# Values estimated by a neural network for possibly hypothetical materials

Crystal	Symmetry	Method	Result
Cr4RuPd	F-43m, #216	ML-r2SCAN	colour CIELAB (L*) 85.0
Ba3Ga2Ge4	P31m, #157	ML-r2SCAN	net moment 0.000 μB/atom
PbZn4SiTeO10	Pnma, #62	ML-r²SCAN shifted to the HSE06 gap	refractive index at 589 nm 1.97
ordered Rb0.5Li3.5P2O7	Cm, #8	ML-r2SCAN	gap slope with pressure 87 meV/GPa